Surrogate-model predictions

P42/mnm TaO2(110) on Pm-3m ScPt(110)
functional: surrogate r2SCAN+rVV10
work of separation: 1.9 J/m²

LaCd(110) grown on cubic NbN(100)
functional: surrogate r2SCAN+rVV10
work of separation: 1.85 J/m²

P4/mbm Nb3B2(111) on P-3m1 CaMg2N2(10-11)
functional: surrogate r2SCAN+rVV10
remark: this method failed a lab check: work of separation
work of separation: 2.05 J/m²

Pm-3m LuPd(100) on Fm-3m HfB12(100)
functional: surrogate r2SCAN+rVV10
work of separation: 4.31 J/m²

Fm-3m SrCl2(111) on F-43m TmNiSb(110)
functional: surrogate r2SCAN+rVV10
work of separation: 0.65 J/m²

Hf₅Si₃(101̄0) grown on YNiSb(110)
functional: surrogate r2SCAN+rVV10
remark: this method failed a lab check: work of separation
work of separation: 2.88 J/m²

La₄O₄Se₃(100) grown on cubic CuI(100)
functional: surrogate r2SCAN+rVV10
work of separation: 0.47 J/m²

InGaAs₂(100) [zincblende (110)] grown on RbSmS₂(0001)
functional: surrogate r2SCAN+rVV10
work of separation: 0.21 J/m²

BiAlO₃(112̄0) grown on CaF₂(110)
functional: surrogate r2SCAN+rVV10
work of separation: 1.18 J/m²

MoC(101̄0) grown on SrTa₂O₆(100)
functional: surrogate r2SCAN+rVV10
remark: this method failed a lab check: work of separation
work of separation: 0.77 J/m²

Y₂C(0001) grown on WB(001)
functional: surrogate r2SCAN+rVV10
work of separation: 3.59 J/m²

Mg(0001) grown on Sr₂ZnN₂(001)
functional: surrogate r2SCAN+rVV10
remark: this method failed a lab check: work of separation
work of separation: 0.82 J/m²

SnF₄(001) grown on trigonal La₂O₃(0001)
functional: surrogate r2SCAN+rVV10
work of separation: 0.29 J/m²

Y(0001) deposited on TiN(001) (rock salt type)
functional: surrogate r2SCAN+rVV10
remark: this method has passed no lab check, and failed one on pairs that react
work of separation: 2.22 J/m²

P-3m1 Ti2O(01-11) on R-3m RbNdSe2(10-11)
functional: surrogate r2SCAN+rVV10
remark: this method failed a lab check: work of separation
work of separation: 0.93 J/m²

TiAl₃(001) grown on hexagonal Si₃N₄(101̄0)
functional: surrogate r2SCAN+rVV10
remark: this method failed a lab check: work of separation
work of separation: 2.81 J/m²